ML estimates (not calculations).

Calculations on a cadmium vacancy (V<sub>Cd</sub>) in Ga<sub>4</sub>CdAs<sub>4</sub>S (Cm, #8) with ML-r2SCAN with HSE06 band edges (remark: further charges may be stable) yield an acceptor ionization energy (1-/0) of 0.08 eV.
With ML-HSE, we obtain for an oxygen-on-nitrogen substitution (O<sub>N</sub>) in Be<sub>2</sub>SrN<sub>2</sub> (I4/mcm, #140) (remark: further charges may be stable) an acceptor ionization energy (1-/0) of 3.46 eV.
With ML-r2SCAN+rVV10 with HSE06 band edges, we obtain for interstitial H in Rb2Se2 (P-62m) (remark: further charges may be stable) an acceptor ionization energy (1-/0) of 0.91 eV.
With ML-DD-RSH-CAM, we obtain for Nb on W's site in Li4WO5 (P-1) (remark: further charges may be stable) an acceptor ionization energy (1-/0) of 2.36 eV.
Calculations on Sn on Bi's site in BiSCl (P42/nmc) with ML-r2SCAN+rVV10 with HSE06 band edges (remark: further charges may be stable) yield an acceptor ionization energy (1-/0) of 1.16 eV.
With ML-HSE, we obtain for Sn on O's site in BaSeO4 (I41/a) (remark: further charges may be stable) an acceptor ionization energy (1-/0) of 4.30 eV.
With ML-DD-RSH-CAM, we obtain for a sulfur vacancy (V<sub>S</sub>) in HgCsS (Cmmm, #65) (remark: further charges may be stable) an acceptor ionization energy (1-/0) of 2.86 eV.
Calculations on a fluorine-on-oxygen substitution (F<sub>O</sub>) in C<sub>12</sub>H<sub>12</sub>Cl<sub>2</sub>CdN<sub>2</sub>O<sub>2</sub> (P-1, #2) with ML-DD-RSH-CAM (remark: further charges may be stable) yield an acceptor ionization energy (1-/0) of 3.47 eV.
Calculations on a tungsten-on-niobium substitution (W<sub>Nb</sub>) in NbSmNaCsO<sub>5</sub> (P4/nmm, #129) with ML-r2SCAN with HSE06 band edges (remark: further charges may be stable; 4f levels left out) yield an acceptor ionization energy (1-/0) of 4.82 eV.
With ML-r2SCAN with HSE06 band edges, we obtain for Lu on Ta's site in LuTaO4 (P21/c) (remark: further charges may be stable) an acceptor ionization energy (1-/0) of 0.81 eV.
With ML-r2SCAN+rVV10 with HSE06 band edges, we obtain for a gold-on-lanthanum antisite defect (Au<sub>La</sub>) in Bi<sub>4</sub>Au<sub>3</sub>La<sub>3</sub> (I-43d, #220) (remark: further charges may be stable) an acceptor ionization energy (1-/0) of 0.05 eV.
With ML-DD-RSH-CAM, we obtain for C on P's site in Be2Ge2AsP3 (C2) (remark: further charges may be stable) an acceptor ionization energy (1-/0) of 0.03 eV.